Properties predicted by machine learning:

* melt-quenched amorphous B-H-N (31 at.% H and 12 at.% N, balance B, ρ = 2.428 g/cm³): ML-r²SCAN+rVV10 (remark: a learned potential made the glass) Young's modulus 351 GPa
* ordered Zr0.125Ti0.875O2 [P1, triclinic], interstitial O, in the growth that favours it most: ML-r²SCAN with HSE06 band edges (remark: further charges may be stable) formation energy with Fermi level in mid gap 2.62 eV
* CrNdCaAsO6 [Pc, monoclinic]: ML-r²SCAN+U energy of formation -2.67 eV/atom
* arsenic(III) telluride (As2Te3) [C2/m, monoclinic], O replacing As, in the growth that favours it most: ML-r²SCAN+rVV10 with HSE06 band edges (remark: further charges may be stable) formation energy with Fermi level in mid gap 1.18 eV